The numbers that follow are not calculations or measurements: all are machine-learned estimates of what the specified method would give. Some random noise has been added.

The segregation energy (final minus initial energy as the dopant leaves the semiconductor interior for the best interface site) that surrogate r2SCAN meta-GGA assigns to one indium atom in place of a host Ge atom at the interface of Hf2Si (CuAl2 type) on Ge(001) (remark: an idealized interface) is -0.8 eV.
Surrogate r2SCAN meta-GGA | interstitial sodium at the boundary between SiGe(110) and a film of PdBi2 (remark: an idealized interface) | solute segregation energy (energy with the dopant at its preferred interface site less that with it in the semiconductor) | -1.60 eV
Question: For the Co_i defect in the interfacial region of Sc3Si5/SiGe(001) (remark: an idealized interface), what is the interface segregation energy (lowest-energy interface site minus semiconductor bulk site) in surrogate r2SCAN meta-GGA? Answer: -3.0 eV.
For reference, the surrogate r2SCAN meta-GGA segregation energy per atom (most stable interface position minus a position inside the semiconductor) for boron substituting for Si at the interface between Zr3Au and Si(110) (remark: an idealized interface) is -0.88 eV.
For one aluminum atom in an interstitial position placed at the a-Al0.6Ti0.4O1.7-on-Si(001) interface (remark: an idealized interface; a learned potential made the glass), surrogate r2SCAN meta-GGA gives the interface segregation energy as -2.7 eV.
For a single oxygen interstitial where a-La2O3 meets Si(001) (remark: an idealized interface; a learned potential made the glass), we find the surrogate r2SCAN meta-GGA dopant segregation energy to be -1.13 eV.
Checked the surrogate r2SCAN meta-GGA best-site segregation energy for one zirconium atom in an interstitial position at the plane of contact between AgZn (relaxed from COD 9008800) and Si(111) (remark: an idealized interface) and got -1.97 eV.
The interface segregation energy (lowest-energy interface site minus semiconductor bulk site) that surrogate r2SCAN meta-GGA assigns to the chlorine interstitial at the interface of SiGe(001) with an overlayer of Hf5Ge3 (remark: an idealized interface) is about -2.8 eV.
For bismuth occupying one Ge site at the junction of PdSi (MnP type) and Ge(001) (remark: an idealized interface), the best-site segregation energy expected from surrogate r2SCAN meta-GGA is -1.2 eV.
The solute segregation energy (energy with the dopant at its preferred interface site less that with it in the semiconductor) that surrogate r2SCAN meta-GGA assigns to beryllium on the Si sublattice at the interface between V and SiGe(001) (remark: an idealized interface) is about -1.2 eV.
In surrogate r2SCAN meta-GGA, the segregation energy (energy change on moving the dopant from inside the semiconductor to its most stable interface site) associated with one gold atom in an interstitial position at the interface of PtAl2 on Si(110) (remark: an idealized interface) is -2.4 eV.
Estimated bulk-to-interface transfer energy (dopant energy at the best interface site minus that in the semiconductor) for one nitrogen atom in place of a host Si atom sitting between the Pd5B2 (relaxed from COD 1525620) film and the Si(111) surface (remark: an idealized interface) (surrogate r2SCAN meta-GGA): about -2.0 eV.
Modelling aluminum occupying one Si site at an interface site in the IrGa/Si(110) stack (remark: an idealized interface) with surrogate r2SCAN meta-GGA, one finds that the interface segregation energy (referenced to the dopant inside the semiconductor, negative if the best interface site attracts it) is about -2.5 eV.
The value we adopt for the surrogate r2SCAN meta-GGA segregation energy (negative when the best interface site is more stable than a site inside the semiconductor) of an interstitial zinc atom at the interface that Si(110) forms with YPt2 (relaxed from COD 2310882) (remark: an idealized interface) is -1.2 eV.
Surrogate r2SCAN meta-GGA | lithium at an interstitial site at the V3Ge/Si(110) interface (remark: an idealized interface) | minimum segregation energy (interface minus semiconductor interior, at the most favourable site) | -0.6 eV
Surrogate r2SCAN meta-GGA | one palladium atom in an interstitial position sitting between the a-ErLaO3 film and the Si(001) surface (remark: an idealized interface; a learned potential made the glass) | segregation energy (minimum dopant energy over interface sites minus its energy within the semiconductor) | -0.1 eV
In the case of the Zn_i defect located at the Si(001)/a-Zn0.7Zr0.3O1.3 boundary (remark: an idealized interface; a learned potential made the glass), the segregation energy (best interface site versus semiconductor bulk, negative values favour pile-up) from surrogate r2SCAN meta-GGA is -1.4 eV.
